* FePt on an O-terminated diamond (110) substrate: ML-r²SCAN interface energy 1.63 J/m²